Crystal; Space group; Case; Functional; Remark; Result
AsHF4; P21/c; pair of F_H and H_F antisite defects, charge: 0; ML-r2SCAN+rVV10; -; energy required to interchange two atoms on nearby lattice sites 0.48 eV
film of AgMg(110) on LaOCl(001); -; -; ML-r2SCAN+rVV10 with HSE06 band edges; -; Schottky barrier Φn 1.27 eV
Pt2YBaP2; P-3m1; -; ML-r²SCAN; -; shear modulus μ 47.1 GPa
R-3m GeSb2Te4(0001) with a P-3m1 CaZn2As2(0001) overlayer; -; -; ML-r2SCAN+rVV10 with HSE06 band edges; -; valence band offset (CaZn2As2 relative to GeSb2Te4) 0.41 eV
CsBiPbCl6; P312; (10-11) surface; ML-r2SCAN+U+rVV10; -; valence band maximum below the vacuum level 6.84 eV
P6/mmm TaB2(0001) on Pm-3m KMgF3(100); -; -; ML-r2SCAN+rVV10; this method failed a lab check; interface separation energy 0.54 J/m2
Sr2GaNbO6; I4/m; Nd on Sr's site; ML-r2SCAN with HSE06 band edges; "further charges may be stable; 4f levels left out"; (0/+1) charge transition level above the VBM 4.26 eV
Fm-3m Rb2TeCl6(110) with a P42/mnm TiO2(110) overlayer; -; -; ML-r2SCAN+rVV10 with HSE06 band edges; -; valence band offset (TiO2 relative to Rb2TeCl6) -0.69 eV
amorphous Hf41Al39Si20 oxynitride with 18% N; -; -; ML-r2SCAN+rVV10; a learned potential made the glass; energy of formation -2.99 eV/atom
Ga3ZnLiAs4; P-42m; -; ML-r²SCAN; without LO-TO splitting; highest Γ-point phonon frequency 365 cm⁻¹
glassy Ga–Te–Se (39 at.% Ga, 5 at.% Te and 56 at.% Se); -; -; ML-r2SCAN+rVV10; a learned potential made the glass; energy of formation -0.54 eV/atom
(100)-oriented RuTiCa2O6 surface; P21/c; -; ML-r²SCAN; -; WF 4.27 eV
KCs2Te8As6; P-1; -; ML-r2SCAN+rVV10; -; compression modulus 13.9 GPa
P42/mnm SnO2(110) on Fm-3m PbSe(100); -; -; ML-r2SCAN+rVV10; this method failed a lab check; interface separation energy 0.80 J/m2
CuMnGaS3; Cm; -; ML-r²SCAN; -; CBM effective mass 0.37 m_e
Cs2CdP2O7; Pnma; Cs on P's site; ML-r2SCAN with HSE06 band edges; further charges may be stable; (0/+1) charge transition level above the VBM 1.61 eV
ZrY4N5; I4/m; -; ML-r²SCAN; -; shear modulus μ 140 GPa
NiRu63; Fmm2; -; ML-r²SCAN; -; plasma energy ħω_p 5.34 eV
C12H8CdI2N4O; P21; -; ML-r2SCAN+rVV10; -; CBM effective mass 6.1 m_e
amorphous Ge11Ag13S57As19; -; -; ML-r2SCAN+rVV10; a learned potential made the glass; volumetric mass density 3.79 g/cm3
In0.25Al0.625Ga0.125As/GaP0.3125Sb0.6875 on Si0.875Ge0.125(001); -; -; ML-HSE06 + SOC; this method failed a lab check; conduction band offset (GaP0.3125Sb0.6875 relative to In0.25Al0.625Ga0.125As) 0.02 eV
β-Y0.75In1.25O3/β-Al1.25In0.5Ga0.25O3 on β-Ga2O3(010); -; -; an ML model of a dielectric-dependent hybrid + SOC; this method failed a lab check; conduction band offset (β-Al1.25In0.5Ga0.25O3 relative to β-Y0.75In1.25O3) 0.57 eV
melt-quenched amorphous Co–Fe–Ta (59 at.% Co, 30 at.% Fe and 11 at.% Ta); -; -; ML-r²SCAN; a learned potential made the glass; volumetric mass density 9.90 g/cm3
(001)-oriented HgPd9Ba2 surface; P4/mmm; -; ML-r²SCAN; -; γ_surf 0.93 J/m2